A fitted model's guesses for known or invented materials

When the neutral point defect V(N) in orthorhombic NiYLaN [Cmcm] (N-rich) is calculated with ML-r²SCAN, the E_f is 3.48 eV.